Estimates from a network trained on simulations for possibly hypothetical materials:

ML-r²SCAN+rVV10 with HSE06 band edges run on monolayer MoTe2 on Sb(01-12) (remark: this method failed a lab check) finished: electron barrier = 0.53 eV
ML-r²SCAN+rVV10 run on amorphous Hf73Lu27 oxynitride with 67% N (remark: a learned potential made the glass) finished: formation energy = -2.38 eV/atom
ML-r²SCAN with HSE06 band edges run on Ag3Fe2Ge3P6 in I-43m, Fe vacancy, in the growth that favours it most (remark: further charges may be stable) finished: formation energy with Fermi level in mid gap = 1.31 eV
ML-DFT-r2SCAN run on Sc2Sn2Co3 in #12 finished: energy of formation = -0.29 eV/atom
ML-DFT-HSE06 run on Ti4CrFe2Sn2O15 in P212121, (001) surface, from the bulk band edges finished: ionization energy = 5.59 eV
ML-r²SCAN with HSE06 band edges run on Lu2WO6 in #19, substitutional Se on the O site (remark: further charges may be stable) finished: transition level above valence band (+1/0) = 2.07 eV
ML-r²SCAN+rVV10 with HSE06 band edges run on Fe(110) on LaScO3(001) (orthorhombic perovskite structure) finished: electron barrier = 1.89 eV
ML-DFT-r2SCAN run on tantalum (Ta) in #229, Fe in dilute solid solution finished: heat of solution from its element = 0.37 eV
ML-DFT-HSE06 run on Ti2SnFeO6 in #2, (001) surface plane, from the bulk band edges finished: ionization energy = 4.93 eV
ML-DFT-r2SCAN run on Mo2B/CdSe(10-10) metal-semiconductor junction finished: interface energy = 1.59 J/m²
ML-DFT-r2SCAN run on Ca3Y3Ga8Cu8 in #162 finished: phonon-limited resistivity at 300 K = 34.9 μΩ cm
ML-DFT-r2SCAN run on BaY4Se6 in Cmcm, (010) surface finished: work function = 2.91 eV